Rough figures, taken from calculations and perturbed at random

compound; symmetry; system; theory; remark; result
α-alumina; -; Fe_Al defect; approximate HSE06; -; (-/2-) thermodynamic transition level above the valence band edge 7.42 eV
silicon; -; Sb_Si-Pt_Si complex; approximate HSE06; -; (0/-) thermodynamic transition level above the valence band edge 0.27 eV
β-Ga2O3; C2/m; Zn on Ga's site next to a vacancy of Ga; approximate HSE06; "Zn_Ga–v_Ga(-3) may not be converged; Zn_Ga–v_Ga(-4) may not be converged; Zn_Ga–v_Ga can rearrange into a lower defect"; (3-/4-) thermodynamic transition level above the valence band edge 2.78 eV
monoclinic ZrO2; P21/c; C on O's site next to interstitial H; approximate HSE06; "C_O–H_i(+7) may not be converged; C_O–H_i(+5) may not be converged"; (7+/5+) thermodynamic transition level above the valence band edge 2.19 eV